Estimates for ideal, clean interfaces

formula; theory; remark; work of separation [J/m²]
cubic HfB12(111)/cubic YbHg(110) interface; estimated r2SCAN+rVV10; -; 3.3
P63/mmc SrIn2P2(0001) on P-3m1 MgCl2(0001); estimated r2SCAN+rVV10; -; 0.2
tetragonal MnF2(100)/cubic CdF2(110) interface; estimated r2SCAN+rVV10; -; 0.7
I41md NbAs(101) on Pmmn CuTe(001); estimated r2SCAN+rVV10; -; 1
CuZn(110)/B-terminated YB2(0001) interface; estimated r2SCAN+rVV10; this method has passed no lab check, and failed one on pairs that react; 4
P4/nmm CaHCl(001) on C2221 Y3TaO7(010); estimated r2SCAN+rVV10; -; 0.6
L12 NbRh3(100)/hexagonal NbN(10-11) interface; estimated r2SCAN+rVV10; -; 4.6
I-42d ZnGeP2(110) on R-3m RbHoO2(10-14); estimated r2SCAN+rVV10; -; 0.6